Machine-learning estimates for materials that may not exist:

amorphous titanium hafnium zirconium oxide (Hf/(Ti+Hf+Zr) = 0.33, Zr/(Ti+Hf+Zr) = 0.21) by ML-r2SCAN+rVV10 (remark: a learned potential made the glass) → Young's modulus 135 GPa
amorphous W–Te–Se (19 at.% W, 8 at.% Te and 73 at.% Se) by ML-r2SCAN+rVV10 (remark: a learned potential made the glass) → Young's modulus 21.5 GPa
amorphous Si61Ca21B18 oxynitride with 59% N by ML-r2SCAN+rVV10 (remark: a learned potential made the glass) → Young's modulus 124 GPa
amorphous As20Ge43Te37 by ML-r2SCAN+rVV10 (remark: a learned potential made the glass) → Young's modulus 32.1 GPa